At the ML-DFT-r2SCAN level, BeB12H12 in R-3 shows a hole mass of 8 m_e.